Q: What does an ML model of a learned potential give for amorphous Ti59Ge41 oxide?
A: The density is 3.88 g/cm³.